Surrogate-model predictions for real and hypothetical materials

Q: What does ML-r²SCAN give for Sc3IrGa5 (space group P-62m)?
A: The imaginary dielectric function ε_2 (interband only) at 0.5 eV is 32.6.

Task: estimate the ML-r²SCAN result for Sc5Ir3P (space group P63/mcm).
Answer: imaginary dielectric function ε_2 (interband only) at 0.5 eV 53